Output of a DFT surrogate for possibly hypothetical materials (not simulated directly)

[ML-r²SCAN, quasi-harmonic to first order] Mn7Bi3 (#186): α_V/3 at 300 K (r2SCAN) = 20.8 ppm/°C
[ML-r²SCAN] ZnSeO4 (P-1), temperature: 300: lattice contribution to the thermal conductivity at 300 K (directional average, single isotope per element, r2SCAN + BTE) = 1.67 W/mK
[ML-r²SCAN] Zr2Fe2Si2C (#12): plasma energy ħω_p = 2.47 eV
[ML-r²SCAN] amorphous zirconium-boron-hydrogen (76 at.% Zr, 9 at.% B and 15 at.% H, density 2.279 g/cm³) (remark: a learned potential made the glass): total dielectric constant (electronic + ionic) = 16.9